Machine-learning estimates, not calculations

With surrogate r²SCAN+rVV10, we obtain for Cu(111) on a TiSi(210) substrate (remark: this method has passed no lab check, and failed one on pairs that react) a work of separation of 2.88 J/m².

With surrogate r²SCAN+rVV10, we obtain for NbPd3(001) [I4/mmm] on YZn(100) [Pm-3m] a work of separation of 3.49 J/m².

With surrogate r²SCAN+rVV10, we obtain for Nb3Sn(100) [Pm-3n] on Th2N2Te(101) [I4/mmm] (remark: this method failed a lab check: work of separation) a work of separation of 1.59 J/m².

Calculations on In4Se3(010) [Pnnm] on AlAs(100) [F-43m] with surrogate r²SCAN+rVV10 yield a work of separation of 0.68 J/m².